Estimates only: a machine-learned model predicted what each named method would give, and no value below is a calculation or measurement. Some random noise has been added.

The separation energy per unit area (after relaxation, impurity kept on the side that minimizes the energy) obtained with estimated r2SCAN+rVV10 for Pb(001) deposited over 1.1e15 H atoms per square centimetre on β-YF3-type YF3(001) (remark: this method failed a lab check: a work of adhesion's change between two substrates) is about 0.47 J/m2.
The estimated r2SCAN+rVV10 number for the relaxed separation work (lower of the values for leaving the impurity on the film or on the substrate) of an interface holding Mn at 4.9 atoms per nm² between Mo(110) and SrO-ended cubic perovskite-type SrTiO3(001) (remark: this method failed a lab check: a work of adhesion's change between two substrates) is 2.1 J/m².
Estimated relaxed work of separation (cost per unit area of detaching the film, with the impurity on the more favourable face) for Ni(001) on ilmenite-type MgTiO3(10-14) with C at a coverage of 1/4 ML where the two meet (remark: this method failed a lab check: a work of adhesion's change between two substrates) (estimated r2SCAN+rVV10): 1.3 J/m².
The predicted neutral-pair binding energy for a defect pair in monolayer WSe2 with Sb occupying one Se site next to substitutional Fe on the W site, using estimated HSE06, is 0.8 eV.
In the case of Ag at an interstitial site at the buried interface of ZrW2 (relaxed from COD 1540828)-covered Si(001) (remark: an idealized interface), the segregation energy (dopant energy at the best interface site minus that inside the semiconductor) from estimated r2SCAN is -1.8 eV.
If estimated HSE06 is used for the Ag_i defect captured by a vacant F site in fluorite CaF2, the resulting pair dissociation energy (energy needed to split the neutral pair into isolated neutral defects) is 1.5 eV.
For the segregation energy (minimum dopant energy over interface sites minus its energy within the semiconductor) for an interstitial Co atom at the plane of contact between ZrW2 and Si(001) (remark: an idealized interface), the estimated r2SCAN value is about -2.21 eV.
The estimated HSE06 prediction for the pair dissociation energy (energy needed to split the neutral pair into isolated neutral defects) of an extra Li atom between lattice sites in the first coordination shell of interstitial Ag in rutile GeO2 is about 1.00 eV.
The relaxed separation work (lower of the values for leaving the impurity on the film or on the substrate) obtained with estimated r2SCAN for the NiAl(110)/YF3(010) (β-YF3 structure) interface with 1/2 ML of B (remark: not checked against measurements) is 0.1 J/m².
Evaluating the relaxed work of separation for Ta(110) bonded to MgO(110) (rock salt structure) with Al at 12.6 atoms per nm² in between (remark: not checked against measurements) with estimated r2SCAN gives about 2.0 J/m2.
When In(101) on LiF(110) (rock salt structure) with 6.0e14 B atoms per square centimetre trapped beneath the film (remark: this method failed a lab check: a work of adhesion's change between two substrates) is treated with estimated r2SCAN+rVV10, the relaxed adhesion energy (work per area to split the interface, minimized over which surface keeps the impurity) is 0.9 J/m².
Within the estimated HSE06 approximation, the binding energy for the 1NN complex of the V_Si defect with Na on the Si sublattice in SiGe, ordered as zinc blende (the real alloy is random) (remark: all defects neutral) takes the value 2.36 eV.
We consider Sn(100)/C54-type TiSi2(001) with 6.0e14 N atoms per square centimetre between film and substrate (remark: this method has passed no lab check, and failed one on pairs that react), for which the estimated r2SCAN+rVV10 film-substrate work of separation (including relaxation, with the impurity remaining on the surface where it is more stable) is 0.9 J/m2.
Property: relaxed film-substrate work of separation; system: Ag(111) on SnO2(100) (rutile structure) with 6.6e14 Cl atoms per square centimetre between them (remark: not checked against measurements); estimated r2SCAN value: about 0.0 J/m².
